Estimated by a model fitted to DFT

estimated HSE06 run on β-Ga2O3, V_Ga defect paired with Ca substituting for Ga at nearest-neighbour distance finished: pair binding energy (Ca_Ga(+1) + v_Ga(+1) → Ca_Ga–v_Ga(+2)) = 1.71 eV
ML-estimated HSE06 run on diamond cubic Si, nearest-neighbour pair of an interstitial Cu atom and the Co_i defect finished: binding energy (positive if they attract) (Co_i(0) + Cu_i(0) → Co_i–Cu_i(0)) = 0.64 eV
ML-estimated HSE06 run on polar orthorhombic HfO2, nearest-neighbor pair of copper in place of one hafnium atom and carbon substituting for oxygen finished: association energy for C_O(+6) + Cu_Hf(-1) → C_O–Cu_Hf(+5) = 3.31 eV
ML-estimated HSE06 run on alpha-Al2O3, Be on Al's site next to C on O's site finished: binding energy for all-neutral constituents = 2.75 eV
estimated HSE06 run on 4H-SiC, nearest-neighbor pair of O at a C site and Mg replacing a C atom finished: pair binding energy at total charge -2 = 1.45 eV